Machine-learning estimates, not calculations

Compound; Symmetry; Case; Method; Remark; Result
α-Al2O3; R-3c; complex formed by the Na interstitial and Sc replacing Al (Na_i–Sc_Al); ML-HSE06; shallow levels aren't counted; transition level above valence band (+1/-1) 7.02 eV
4H-SiC; -; K–vacancy pair moving on the Si sublattice, q=+1; surrogate r²SCAN; -; migration barrier 4.75 eV